ML-G0W0 with spin-orbit coupling predicts that tetragonal BaSrSnO4 (#139) has a predicted band gap of 5.02 eV.
ML-r2SCAN with HSE06 band edges predicts that N on Sb's site in Zn2Si2SbAs3 (C2) (in the growth that favours it most) (remark: further charges may be stable) has a formation energy with Fermi level in mid gap of 2.39 eV.
ML-r²SCAN predicts that SrSc2Zn3Pd2Au16 (P-3m1) has a bulk modulus of 121 GPa.
ML-HSE predicts that a-Sr0.53Si0.38Ti0.09Ox (remark: a learned potential made the glass) has a predicted gap with tail states of 4.89 eV.
ML-r2SCAN+rVV10 with HSE06 band edges predicts that BaO(100) deposited on MgF2(100) has a valence offset (film less substrate) of 6.62 eV.
ML-r²SCAN predicts that orthorhombic RbTiCdAs2 (#65) has a shear modulus of 15.3 GPa.
ML-r2SCAN+rVV10 predicts that monoclinic C3H14F2N2O13S2U2 (#4) has a hole mass of 22.3 m_e.
ML-r²SCAN predicts that an Ag3Cr gate electrode on a-Al2O3 (remark: a learned potential made the glass) has a unrelaxed work of separation of 0.76 J/m².